Machine-learning estimates, not calculations

ML-predicted r²SCAN+rVV10 run on Hf(0001) on YVO4(110) (zircon structure) (remark: this method failed a lab check: a work of adhesion's change between two substrates) finished: work of separation = 2.6 J/m2
ML-predicted r²SCAN+rVV10 run on ErMg (110) on a Ru2Si (010) substrate finished: work of separation = 3.8 J/m2
ML-predicted r²SCAN+rVV10 run on NiSb (10-10) on a Si (111) substrate (remark: this method failed a lab check: work of separation) finished: work of separation = 1.8 J/m2
ML-predicted r²SCAN+rVV10 run on Pm-3m TmTl(110) on P63/mmc Zr2InN(10-10) finished: work of separation = 1.6 J/m2
ML-predicted r²SCAN+rVV10 run on WS2 (0001) on a Si3Ge (210) [diamond structure (310)] substrate finished: work of separation = 0.4 J/m2
ML-predicted r²SCAN+rVV10 run on I4/mmm MoSi2(001) on Pm-3n Mo3Ga(110) finished: work of separation = 4.9 J/m2
ML-predicted r²SCAN+rVV10 run on YCu5 (0001) on an Ag2BaS2 (10-11) substrate (remark: this method failed a lab check: work of separation) finished: work of separation = 1.3 J/m2
ML-predicted r²SCAN+rVV10 run on YB4 (100) on a CaAgAs (0001) substrate (remark: this method failed a lab check: work of separation) finished: work of separation = 1.8 J/m2
ML-predicted r²SCAN+rVV10 run on ScNi2 (111) on a PtSb (10-10) substrate finished: work of separation = 2.9 J/m2
ML-predicted r²SCAN+rVV10 run on monoclinic MoO2 (010) on a rhombohedral Ga2O3 (0001) substrate (remark: this method failed a lab check: work of separation) finished: work of separation = 0.8 J/m2
ML-predicted r²SCAN+rVV10 run on CoPt (001) on a TiIr3 (110) substrate finished: work of separation = 5.3 J/m2
ML-predicted r²SCAN+rVV10 run on BeSe (100) on a PrAlO3 (11-20) substrate finished: work of separation = 1.6 J/m2